Output of a DFT surrogate for real and hypothetical materials

CdSrTiF6 (space group P1) by ML-r²SCAN+U => mean atomic volume 14.8 A^3/atom
Cs2Lu7CCl18 (space group R-3) by ML-r²SCAN+rVV10 => mean atomic volume 27.4 A^3/atom
Ag₂MnLa₃ (space group Cmmm, No. 65) by ML-r2SCAN => mean atomic volume 27.3 A^3/atom
CoBa (space group P6₃/mmc, No. 194) by ML-rev-vdW-DF2 => mean atomic volume 32.8 A^3/atom
IrMoNb₂ (space group P4/mmm, No. 123) by ML-r2SCAN => mean atomic volume 16.3 A^3/atom
PrTiO3 (space group Pnma) by ML-r²SCAN+rVV10 => mean atomic volume 12.2 A^3/atom
Zr₄SiSn₃ (space group Pm3̄m, No. 221) by ML-r2SCAN => mean atomic volume 21.8 A^3/atom
ScRbCsFrF₆ (space group P2₁/c, No. 14) by ML-r2SCAN => mean atomic volume 21.6 A^3/atom
Fr₂Si₄O₉ (space group P6₃/m, No. 176) by ML-HSE06 => mean atomic volume 13.8 A^3/atom
YLa2Ge2 (space group P4/nmm) by ML-r2SCAN => mean atomic volume 28.2 A^3/atom
NbTa₂Ge₂ (space group P4/mbm, No. 127) by ML-r2SCAN => mean atomic volume 16.5 A^3/atom
Ti₄Hf₄ScN₁₁ (space group P1̄, No. 2) by ML-r2SCAN => mean atomic volume 11.5 A^3/atom